melt-quenched amorphous Al0.59La0.2Y0.14Hf0.07O1.06N0.317 by ML-r2SCAN with HSE06's shift (remark: a learned potential made the glass; this method failed a lab check) -> estimated optical band gap (Tauc) 4.35 eV
melt-quenched amorphous Al0.66B0.34O1.186N0.209 by ML-r2SCAN with HSE06's shift (remark: a learned potential made the glass; this method failed a lab check) -> estimated optical band gap (Tauc) 5.67 eV
melt-quenched amorphous 31.6In2O3–40.8SiO2–27.6GeO2 (mol%) by ML-r2SCAN with HSE06's shift (remark: a learned potential made the glass; this method failed a lab check) -> estimated optical band gap (Tauc) 3.35 eV
amorphous Si63Ca37 oxynitride with 34% N by ML-r2SCAN with HSE06's shift (remark: a learned potential made the glass; this method failed a lab check) -> estimated optical band gap (Tauc) 5.26 eV
amorphous Zn59Ti41 oxide by ML-r2SCAN with HSE06's shift (remark: a learned potential made the glass; this method failed a lab check) -> estimated optical band gap (Tauc) 4.01 eV
melt-quenched amorphous 94.7MgO–5.3La2O3 (mol%) by ML-r2SCAN with HSE06's shift (remark: a learned potential made the glass; this method failed a lab check) -> estimated optical band gap (Tauc) 4.64 eV
melt-quenched amorphous Si0.65B0.35O1.373N0.301 by ML-r2SCAN with HSE06's shift (remark: a learned potential made the glass; this method failed a lab check) -> estimated optical band gap (Tauc) 5.85 eV
amorphous As12P11Sb11Te66 by ML-r2SCAN with HSE06's shift (remark: a learned potential made the glass; this method failed a lab check) -> estimated optical band gap (Tauc) 0.56 eV
melt-quenched amorphous 72WO3–28SrO (mol%) by ML-r2SCAN with HSE06's shift (remark: a learned potential made the glass; this method failed a lab check) -> estimated optical band gap (Tauc) 4.42 eV
amorphous Si76Ni16Ba8 oxynitride with 60% N by ML-r2SCAN with HSE06's shift (remark: a learned potential made the glass; this method failed a lab check) -> estimated optical band gap (Tauc) 3.89 eV
amorphous Al62La30Y8 oxide by ML-r2SCAN with HSE06's shift (remark: a learned potential made the glass; this method failed a lab check) -> estimated optical band gap (Tauc) 5.92 eV
melt-quenched amorphous 40.8Ta2O5–32.4ZrO2–26.8SiO2 (mol%) by ML-r2SCAN with HSE06's shift (remark: a learned potential made the glass; this method failed a lab check) -> estimated optical band gap (Tauc) 4.87 eV
amorphous Ba67B33 oxide by ML-r2SCAN with HSE06's shift (remark: a learned potential made the glass; this method failed a lab check) -> estimated optical band gap (Tauc) 4.59 eV
melt-quenched amorphous 65P2O5–35Nb2O5 (mol%) by ML-r2SCAN with HSE06's shift (remark: a learned potential made the glass; this method failed a lab check) -> estimated optical band gap (Tauc) 4.27 eV
melt-quenched amorphous B0.76Zr0.14Nb0.07Si0.03O1.103N0.368 by ML-r2SCAN with HSE06's shift (remark: a learned potential made the glass; this method failed a lab check) -> estimated optical band gap (Tauc) 3.97 eV
amorphous Sc29Si26Y23Cu22 oxide by ML-r2SCAN with HSE06's shift (remark: a learned potential made the glass; this method failed a lab check) -> estimated optical band gap (Tauc) 4.65 eV
melt-quenched amorphous 72.4ZrO2–19.5TiO2–8.1Al2O3 (mol%) by ML-r2SCAN with HSE06's shift (remark: a learned potential made the glass; this method failed a lab check) -> estimated optical band gap (Tauc) 4.44 eV
melt-quenched amorphous Te33S67 by ML-r2SCAN with HSE06's shift (remark: a learned potential made the glass; this method failed a lab check) -> estimated optical band gap (Tauc) 1.12 eV
melt-quenched amorphous 63.8Al2O3–26.7La2O3–9.5ZrO2 (mol%) by ML-r2SCAN with HSE06's shift (remark: a learned potential made the glass; this method failed a lab check) -> estimated optical band gap (Tauc) 5.91 eV
melt-quenched amorphous Al0.51B0.49O0.214N0.857 by ML-r2SCAN with HSE06's shift (remark: a learned potential made the glass; this method failed a lab check) -> estimated optical band gap (Tauc) 4.36 eV
melt-quenched amorphous Zr0.88W0.12O1.173N0.631 by ML-r2SCAN with HSE06's shift (remark: a learned potential made the glass; this method failed a lab check) -> estimated optical band gap (Tauc) 3.16 eV
melt-quenched amorphous 42SnO2–38MgO–20WO3 (mol%) by ML-r2SCAN with HSE06's shift (remark: a learned potential made the glass; this method failed a lab check) -> estimated optical band gap (Tauc) 3.83 eV
melt-quenched amorphous Sb26Se34S28Te12 by ML-r2SCAN with HSE06's shift (remark: a learned potential made the glass; this method failed a lab check) -> estimated optical band gap (Tauc) 1.11 eV
melt-quenched amorphous 49.2In2O3–26.2ZnO–20SnO2–4.6Al2O3 (mol%) by ML-r2SCAN with HSE06's shift (remark: a learned potential made the glass; this method failed a lab check) -> estimated optical band gap (Tauc) 2.10 eV
melt-quenched amorphous 37La2O3–32.9TiO2–30.1WO3 (mol%) by ML-r2SCAN with HSE06's shift (remark: a learned potential made the glass; this method failed a lab check) -> estimated optical band gap (Tauc) 4.40 eV
amorphous Ta86W11Al3 oxide by ML-r2SCAN with HSE06's shift (remark: a learned potential made the glass; this method failed a lab check) -> estimated optical band gap (Tauc) 4.39 eV
melt-quenched amorphous 81MgO–19SiO2 (mol%) by ML-r2SCAN with HSE06's shift (remark: a learned potential made the glass; this method failed a lab check) -> estimated optical band gap (Tauc) 4.83 eV
amorphous Si52As17Se31 by ML-r2SCAN with HSE06's shift (remark: a learned potential made the glass; this method failed a lab check) -> estimated optical band gap (Tauc) 1.63 eV
melt-quenched amorphous Te0.6La0.27Zr0.07B0.06O0.648N0.792 by ML-r2SCAN with HSE06's shift (remark: a learned potential made the glass; this method failed a lab check) -> estimated optical band gap (Tauc) 2.60 eV
melt-quenched amorphous 27.4Y2O3–44.6HfO2–28ZrO2 (mol%) by ML-r2SCAN with HSE06's shift (remark: a learned potential made the glass; this method failed a lab check) -> estimated optical band gap (Tauc) 5.35 eV
melt-quenched amorphous 58Y2O3–42Nb2O5 (mol%) by ML-r2SCAN with HSE06's shift (remark: a learned potential made the glass; this method failed a lab check) -> estimated optical band gap (Tauc) 4.53 eV
melt-quenched amorphous 90.1SiO2–6.6Al2O3–3.3B2O3 (mol%) by ML-r2SCAN with HSE06's shift (remark: a learned potential made the glass; this method failed a lab check) -> estimated optical band gap (Tauc) 7.44 eV